Learned estimates of DFT results:

* Sc7GaAgCl15 [P63]: ML-r2SCAN hole effective mass in the ab plane 11 m₀
* CsTl₂VSe₄ [I4̄2m]: ML-r2SCAN+rVV10 hole effective mass in the ab plane 0.9 m₀
* CsCr₃O₂ [P3̄m1]: ML-r2SCAN hole effective mass in the ab plane 1.4 m₀
* CsCdCl₂ [R3̄m]: ML-r2SCAN+rVV10 hole effective mass in the ab plane 1.8 m₀
* GdErGa₂O₆ [P6₃cm]: ML-r2SCAN hole effective mass in the ab plane 4 m₀
* ZnScHO₂ [P3₂21]: ML-r2SCAN hole effective mass in the ab plane 2.7 m₀
* SrGeSe₂ [P4/nmm]: ML-r2SCAN+rVV10 hole effective mass in the ab plane 0.11 m₀
* BaBe2Sb2 [P-3m1]: ML-r2SCAN+rVV10 hole effective mass in the ab plane 0.23 m₀
* BaGa₂Si₂O₈ [P3̄]: ML-r2SCAN hole effective mass in the ab plane 12 m₀
* V₂Co₂GaSb [I4̄2d]: ML-r2SCAN hole effective mass in the ab plane 0.9 m₀
* BiK₅F₈ [I4̄m2]: ML-r2SCAN hole effective mass in the ab plane 10 m₀
* Na₁₀O₃At₄ [I4/mmm]: ML-r2SCAN hole effective mass in the ab plane 4 m₀
* KCaMoF₆ [P3̄1c]: ML-r2SCAN+U+rVV10 hole effective mass in the ab plane 33 m₀
* Rb₃GdBi₂O₆ [P3̄m1]: ML-r2SCAN hole effective mass in the ab plane 1.5 m₀
* MoO2F2 [R3c]: ML-r2SCAN hole effective mass in the ab plane 4 m₀
* YCa₃Sb₃ [R3̄]: ML-r2SCAN hole effective mass in the ab plane 1.0 m₀